ML estimates for materials that may not exist (not calculations)

Formula & Symmetry & Case & Functional & Ionization potential [eV] \\
\hline
LaN4NbZn2(010) surface & Pmn21 & from the bulk band edges & ML-r2SCAN & 5.24 \\
Mg2Ti3O8 & C2/m & (100) surface, from the bulk band edges & ML-HSE06 & 6.80 \\
Ba7CaSn12O32 & Cm & (001) surface, from the bulk band edges & ML-r2SCAN+U+rVV10 & 4.92 \\
CdCuS3Sc(010) surface & Cm & from the bulk band edges & ML-r2SCAN & 5.07 \\
AlK2NaP2(011) surface & Ibam & from the bulk band edges & ML-r2SCAN+rVV10 & 3.70 \\
AgInTe2 & I-42d & (110) surface, from the bulk band edges & ML-r2SCAN+rVV10 & 5.18 \\
Ca3FeAs2I16 & P2221 & (010) surface, from the bulk band edges & ML-HSE06 & 6.60 \\
scandium vanadate(11-1) surface & P2/c & from the bulk band edges & ML-r2SCAN & 7.74 \\